compound; method; remark; result
film of Ia-3d Y3Al5O12 (100) on Pmc21 ScAlN2 (010) [wurtzite (10-10)], coincidence cell 2; ML-r2SCAN+rVV10 with HSE06 band edges; -; valence band offset E_v(Y3Al5O12) − E_v(ScAlN2) -2.61 eV
film of Pa-3 SrN2O6 (100) on P3221 SiO2 (10-10); ML-r2SCAN+rVV10 with HSE06 band edges; -; valence band offset E_v(SrN2O6) − E_v(SiO2) 0.61 eV
film of R-3m NaTmS2 (10-14) on I-42m Cu2ZnGeSe4 (001); ML-r2SCAN+rVV10 with HSE06 band edges; 4f levels left out; valence band offset E_v(NaTmS2) − E_v(Cu2ZnGeSe4) -1.32 eV
film of P63/mmc InSe (0001) on P4mm PbTiO3 (210); ML-r2SCAN+rVV10 with HSE06 band edges; -; valence band offset E_v(InSe) − E_v(PbTiO3) 0.01 eV
film of P63mc AlN (10-10) on F-43m CdTe (100), coincidence cell 2; ML-r2SCAN+rVV10 with HSE06 band edges; -; valence band offset E_v(AlN) − E_v(CdTe) -1.81 eV
R-3c LaAlO3(0001) on P6322 CaTa4O11(11-20); ML-r2SCAN+rVV10 with HSE06 band edges; -; valence band offset E_v(LaAlO3) − E_v(CaTa4O11) -0.11 eV
film of P63mc ZnO (10-10) on Pnma Ca3SiO (100); ML-r2SCAN+rVV10 with HSE06 band edges; -; valence band offset E_v(ZnO) − E_v(Ca3SiO) -2.94 eV
film of Fm-3m PbSe (100) on R3m BaTiO3 (11-20); ML-r2SCAN+rVV10 with HSE06 band edges; -; valence band offset E_v(PbSe) − E_v(BaTiO3) 2.87 eV
I-42d MgSiAs2(100) on F-43m CdSe(110); ML-r2SCAN+rVV10 with HSE06 band edges; -; valence band offset E_v(MgSiAs2) − E_v(CdSe) 0.75 eV
film of C2/m CuNbO3 (021) on Fddd Ag2SO4 (001); ML-r2SCAN+rVV10 with HSE06 band edges; -; valence band offset E_v(CuNbO3) − E_v(Ag2SO4) 0.75 eV
film of P41212 SiO2 (001) on R-3m RbSmO2 (10-14); ML-r2SCAN+rVV10 with HSE06 band edges; 4f levels left out; valence band offset E_v(SiO2) − E_v(RbSmO2) -2.54 eV
film of P42/ncm AuI (001) on P-3m1 TiS2 (0001); ML-r2SCAN+rVV10 with HSE06 band edges; -; valence band offset E_v(AuI) − E_v(TiS2) 0.16 eV
film of Pm-3m KMgF3 (100) on I-42d MgSiAs2 (110); ML-r2SCAN+rVV10 with HSE06 band edges; -; valence band offset E_v(KMgF3) − E_v(MgSiAs2) -5.07 eV
film of R-3m RbNdSe2 (10-11) on P42/mnm SnO2 (100); ML-r2SCAN+rVV10 with HSE06 band edges; 4f levels left out; valence band offset E_v(RbNdSe2) − E_v(SnO2) 2.59 eV
film of C2/m Y2Si2O7 (110) on C2/m BiSe2 (100); ML-r2SCAN+rVV10 with HSE06 band edges; -; valence band offset E_v(Y2Si2O7) − E_v(BiSe2) -2.66 eV
film of I23 Bi12GeO20 (100) on P63mc ZnO (10-10); ML-r2SCAN+rVV10 with HSE06 band edges; -; valence band offset E_v(Bi12GeO20) − E_v(ZnO) 0.08 eV
film of P63/m Ba4Ta2O9 (10-10) on P63mc ScN (11-20); ML-r2SCAN+rVV10 with HSE06 band edges; -; valence band offset E_v(Ba4Ta2O9) − E_v(ScN) -1.86 eV
film of P4/nmm LaCuOS (001) on P63/mmc MoSe2 (0001); ML-r2SCAN+rVV10 with HSE06 band edges; -; valence band offset E_v(LaCuOS) − E_v(MoSe2) 0.53 eV
film of P4mm BaTiO3 (110) on R-3 MnTiO3 (01-12); ML-r2SCAN+rVV10 with HSE06 band edges; -; valence band offset E_v(BaTiO3) − E_v(MnTiO3) -1.50 eV
film of Fm-3m LiF (100) on Imma SiB3 (110); ML-r2SCAN+rVV10 with HSE06 band edges; -; valence band offset E_v(LiF) − E_v(SiB3) -5.78 eV
film of P63/mmc InSe (0001) on P63/mmc WSe2 (0001); ML-r2SCAN+rVV10 with HSE06 band edges; -; valence band offset E_v(InSe) − E_v(WSe2) -0.56 eV
film of Ibam SiSe2 (010) on P42/nmc HfO2 (100); ML-r2SCAN+rVV10 with HSE06 band edges; -; valence band offset E_v(SiSe2) − E_v(HfO2) 0.46 eV
film of P-4m2 InGaSb2 (112) [zincblende (110)] on Fd-3m Y2Ti2O7 (100); ML-r2SCAN+rVV10 with HSE06 band edges; -; valence band offset E_v(InGaSb2) − E_v(Y2Ti2O7) 3.43 eV
film of I41/a CaMoO4 (112) on Pnma PrScO3 (001); ML-r2SCAN+rVV10 with HSE06 band edges; 4f levels left out; valence band offset E_v(CaMoO4) − E_v(PrScO3) -1.31 eV
P21/m PbTi3O7(001) on R-3c TeO3(01-12); ML-r2SCAN+rVV10 with HSE06 band edges; -; valence band offset E_v(PbTi3O7) − E_v(TeO3) 1.95 eV
film of R-3m CdCN2 (01-12) on C2/m Ga2O3 (100); ML-r2SCAN+rVV10 with HSE06 band edges; -; valence band offset E_v(CdCN2) − E_v(Ga2O3) 1.88 eV
film of P-6m2 InSe (0001) on R-3m Ba3Nb2O8 (01-15); ML-r2SCAN+rVV10 with HSE06 band edges; -; valence band offset E_v(InSe) − E_v(Ba3Nb2O8) 1.75 eV
film of C2/c Ba2ZnO3 (001) on I-42d SiO2 (110); ML-r2SCAN+rVV10 with HSE06 band edges; -; valence band offset E_v(Ba2ZnO3) − E_v(SiO2) 2.88 eV
film of P-3m1 HfS2 (0001) on P63/mmc InGaO3 (10-12); ML-r2SCAN+rVV10 with HSE06 band edges; -; valence band offset E_v(HfS2) − E_v(InGaO3) 2.08 eV
P3121 AlPO4(10-10) on P4/nmm LaSF(001); ML-r2SCAN+rVV10 with HSE06 band edges; -; valence band offset E_v(AlPO4) − E_v(LaSF) -3.77 eV
film of P-3m1 BaMg2Sb2 (0001) on Pnnm FeSe2 (001); ML-r2SCAN+rVV10 with HSE06 band edges; -; valence band offset E_v(BaMg2Sb2) − E_v(FeSe2) 0.28 eV
P21/c La2Si2O7(100) on R3m GeTe(11-20); ML-r2SCAN+rVV10 with HSE06 band edges; -; valence band offset E_v(La2Si2O7) − E_v(GeTe) -2.99 eV